Formula	Space group	Theory	Estimated surface band gap [eV]
La2MoO5(2 1 0) surface	Pna2_1	ML-r²SCAN+U	1.13
MgNi2(PO4)2(1 -1 0) surface	P-1	ML-r²SCAN+U	2.92